Q: What does ML-r2SCAN+rVV10 give for BiInIr2Nb2 (I-42d)?
A: The predicted band gap is 0.6 eV.